Approximate values from a learned model for known or invented materials (not calculations).

With ML-r²SCAN, we obtain for Ba3PN (Pnma) a Debye temperature of the mean phonon frequency of 255 K. Calculations on Al2MnO4 (I41/a) with ML-r²SCAN yield a Debye temperature of the mean phonon frequency of 841 K. With ML-r²SCAN+rVV10, we obtain for Y5Si2Sb2 (Cmce) a Debye temperature of the mean phonon frequency of 293 K. Calculations on C8H10N2O2 (#4) with ML-r²SCAN yield a Debye temperature of the mean phonon frequency of 2153 K. With ML-r²SCAN, we obtain for CsLi2BiO3 (Pnma) a Debye temperature of the mean phonon frequency of 583 K. Calculations on Re4FeOs3 (#187) with ML-r²SCAN yield a Debye temperature of the mean phonon frequency of 313 K. Calculations on TlPr(SeO4)2 (#20) with ML-r²SCAN yield a Debye temperature of the mean phonon frequency of 684 K. Calculations on Cs2Zn11PdSe10Cl6 (P-1) with ML-r²SCAN+rVV10 yield a Debye temperature of the mean phonon frequency of 274 K.